## SiO2 with a Sn3Pd metal gate
ML-r2SCAN meta-GGA results
remark: a learned potential made the glass; this method failed a lab check
effective work function: 4.22 eV

## Al2O3 with a crystalline HfTi metal gate
ML-r2SCAN meta-GGA results
remark: a learned potential made the glass; this method failed a lab check
effective work function: 3.60 eV